# Values estimated by a neural network for real and hypothetical materials

compound, functional, remark, static dielectric constant ε0
amorphous Si61Hf27Ba12 oxynitride with 19% N, ML-r²SCAN, a learned potential made the glass, 9
Sn₀.₅₆Al₀.₃₄Mg₀.₁O₁.₇₃ glass, ML-r²SCAN, a learned potential made the glass, 13